Output of a DFT surrogate for real and hypothetical materials (not first-principles results):

ML-RPBE predicts that the (100) surface of NdNpC2 [I41/amd] has an adsorption energy of atomic nitrogen at the GGA-RPBE level of -1.04 eV.

ML-r2SCAN+rVV10 with HSE06 band edges predicts that a P_S center in SiSeS [C2/m, monoclinic] (remark: further charges may be stable) has a (0/-) charge transition level above the VBM of 1.86 eV.

ML-r2SCAN+rVV10 predicts that In and Sb on each other's sites in InSb [F-43m] (charge: 0) has an antisite pair formation energy (nearby sites) of 1.83 eV.

ML-r²SCAN predicts that Sr2CoScPO3 [P4/nmm] has a rigidity modulus of 60 GPa.